ML estimates for possibly hypothetical materials (not calculations):

[ML-r2SCAN meta-GGA] niobium metal, dilute Pd impurity: solution enthalpy referenced to the pure solute element = -0.89 eV
[ML-r2SCAN meta-GGA] In (Fm-3m), dilute Ge solute: solution enthalpy referenced to the pure solute element = 0.75 eV